Please note that all values here are machine-learned estimates of the indicated method's results, not actual calculations or measurements. Some random noise has been added.

Next is one Al atom in place of a host Si atom at the boundary between Si (001) and a film of Sc<sub>3</sub>Si<sub>5</sub> (AlB2 type with ordered vacancies) (remark: an idealized interface), where estimated DFT-r2SCAN puts the minimum segregation energy (interface minus semiconductor interior, at the most favourable site) at -1.11 eV.
Estimated DFT-r2SCAN puts the relaxed interfacial work of separation for an interface holding 6.5e14 atoms/cm² of Cr between Cr (110) and WB (112) (α-MoB structure) (remark: not checked against measurements) at 4.10 J/m².
If estimated DFT-r2SCAN is used for substitutional Mg on the Ge site in the interfacial region of Zr/Ge (001) (remark: an idealized interface), the resulting bulk-to-interface transfer energy (dopant energy at the best interface site minus that in the semiconductor) is about -2.80 eV.
The estimated DFT-HSE06 data give the binding energy (neutral defects, > 0 is attractive) for a pair made of an arsenic dopant on an oxygen site and a gold dopant on a gallium site in beta-Ga$_{2}$O$_{3}$ (C2/m) as about 1.6 eV.
The estimated DFT-HSE06 result for the binding energy of the complex (positive if bound) for neutral pair from neutral constituents of the Te_N-Au_Ga associate in alpha-gallium(III) nitride is 4.0 eV.
If you need the solute segregation energy (energy with the dopant at its preferred interface site less that with it in the semiconductor) for the Y<sub>3</sub>Si<sub>5</sub> (AlB2 type with ordered vacancies)/Ge (111) heterointerface hosting one Pd atom in an interstitial position (remark: an idealized interface), estimated DFT-r2SCAN gives -3.1 eV.
Within estimated DFT-HSE06, the binding energy E_b (neutral pair from neutral constituents, energy cost of separating the pair) for Au on Mo's site next to interstitial H in 2H-MoS2 (P63/mmc) comes to about 1.9 eV.
